Estimated by a model fitted to DFT

Q: What does ML-HSE06 give for Mn in interstitial configuration carrying total charge +2 in 4H-SiC?
A: The migration barrier is 2.96 eV.